Neural-network predictions:

[ML-DFT-HSE06] monoclinic SnTe5 in C2: predicted E_gap = 0.04 eV